# ML estimates (not simulated directly)

Task: estimate the ML-DFT (r2SCAN) result for Sr<sub>5</sub>Sn<sub>5</sub>Au<sub>4</sub> [C2/c].
Answer: resistivity at 300 K 61 μΩ cm

Task: estimate the ML-DFT (r2SCAN) result for Y<sub>2</sub>Zr<sub>5</sub>Si<sub>9</sub>N<sub>16</sub> [P1].
Answer: resistivity at 300 K 56 μΩ cm

Task: estimate the ML-DFT (r2SCAN) result for Hf<sub>4</sub>CuGe<sub>3</sub>C<sub>3</sub> [Imm2].
Answer: resistivity at 300 K 26.5 μΩ cm

Q: What does ML-DFT (r2SCAN) give for CoNi6Al [P4/mmm]?
A: The resistivity at 300 K is 6.0 μΩ cm.